compound & theory & ρ [g/cm3] \\
\hline
melt-quenched amorphous Si$_{25}$Ta$_{8.3}$O$_{58.7}$N$_8$ & an ML model of a learned potential & 3.58 \\
melt-quenched amorphous Se-Te-Mo (30 at.% Te and 28 at.% Mo, balance Se) & an ML model of a learned potential & 4.81 \\